## tetragonal BaWO4 (001) on a trigonal Te (10-10) substrate
ML-r2SCAN+rVV10 results
interfacial dipole energy: -0.03 eV

## cubic magnesium chromium selenide (MgCr4Se8) in F-43m, no. 216
ML-DFT (r2SCAN) results
magnetization: 0.441 T

## orthorhombic strontium nickel iridium arsenide (SrNiIrAs2) in Pmmn, no. 59
ML-DFT (r2SCAN) results
bandwidth of hyperbolic dispersion: 0.000 eV

## tetragonal rubidium magnesium bismuth antimonide (Rb2Mg2BiSb) in P4mm, no. 99
ML-r2SCAN+rVV10 results
ab-plane hole mass: 0.37 m_e

## Pbcn V2C(010) on Pm-3m K3OI(110)
ML-r2SCAN+rVV10 with HSE06 band edges results
remark: this method failed a lab check
p-type barrier height: 1.83 eV

## C9H14N2O2 in P21
ML-r2SCAN+rVV10 shifted to the HSE06 gap results
refractive index at 589 nm: 1.67

## C10F6BrNO in P21/c
ML-r2SCAN + spin-orbit coupling results
spin splitting of the valence band: 0.00 meV

## orthorhombic VGeCrMn in Pmmn, no. 59
ML-DFT (r2SCAN) results
Fermi-level density of states g(EF) in the presence of SOC: 0.540 per eV per atom

## Y4PHfAu2 in C2
ML-DFT (r2SCAN) results
ε″ (interband, 5 eV): 6.94

## orthorhombic cadmium copper gallium fluoride (CdCu2GaF8) in Amm2, no. 38
ML-r2SCAN+U results
rms Fermi velocity ⟨v_F²⟩^(1/2): 0.83 ×10⁵ m/s

## tetragonal Fe-Pd-Sc compound FePd3Sc2 in P4/mmm, no. 123
ML-DFT (r2SCAN) results
maximum ρλ over the transport axes: 21.8 ×10⁻¹⁶ Ω m²

## tetragonal Pt2GdB2C in I4/mmm, no. 139
ML-DFT (r2SCAN) results
crystal binding energy relative to isolated atoms: 6.64 eV/atom